# Machine-learning estimates for known or invented materials (not calculations)

Calculations on the (112̄0) ZnSrCaAs₂ surface (space group P3m1) with ML-r²SCAN+rVV10 yield a surface energy σ of 0.99 J/m2.
Calculations on the (112̄4) BiAuLa surface (space group P6₃/mmc) with ML-r²SCAN+rVV10 yield a surface energy σ of 0.93 J/m2.
Calculations on the (001) ZnNiLa₂C surface (space group P4/mmm) with ML-r2SCAN yield a surface energy σ of 1.08 J/m2.
With ML-r2SCAN, we obtain for the (014) Cu₂Si surface (space group Pnma) a surface energy σ of 0.97 J/m2.
With ML-r²SCAN+rVV10, we obtain for the (10-10) surface of YbMn2Sb2 (space group P-3m1) a surface energy σ of 1.02 J/m2.
With ML-r2SCAN, we obtain for the (001) C₉H₃N₃ surface (space group P2₁) a surface energy σ of 0.05 J/m2.
With ML-r2SCAN, we obtain for the (031) Mn₂PtSr₂ surface (space group Immm) a surface energy σ of 0.69 J/m2.
Calculations on the (041) surface of Sc4InC2 (space group Cmcm) with ML-r2SCAN yield a surface energy σ of 1.41 J/m2.
With ML-r2SCAN, we obtain for the (001) Ti₄N₃ surface (space group Cmmm) a surface energy σ of 1.95 J/m2.
Calculations on the (101) GaInAs₂ surface (space group I4̄2d) with ML-r²SCAN+rVV10 yield a surface energy σ of 0.94 J/m2.
Calculations on the (100) Zr₂Ni₃H₉Pt surface (space group Cmcm) with ML-r2SCAN yield a surface energy σ of 1.02 J/m2.
With ML-r2SCAN, we obtain for the (101) surface of CoRe2 (space group I4/mmm) a surface energy σ of 3.35 J/m2.